Surrogate-model predictions

Pm-3m ZrRu(110) on an I4_1/amd ScVO4(101) substrate
functional: ML-estimated r2SCAN+rVV10
remark: this method failed a lab check: work of separation
work of separation per unit area: 2.3 J m-2

Cmcm FeAl6(100) on a Cmcm TiSi2(010) substrate
functional: ML-estimated r2SCAN+rVV10
work of separation per unit area: 2.9 J m-2